Machine-learning estimates, not calculations

ML-predicted r2SCAN+rVV10 predicts that a NbSi2(10-11)/TiSi2(010) (Cmcm) junction has a work of separation of 3.6 J/m2.
ML-predicted r2SCAN+rVV10 predicts that a CoSi2(111)/cubic GaN(111)A junction (remark: this method failed a lab check: work of separation) has a work of separation of 2.67 J/m2.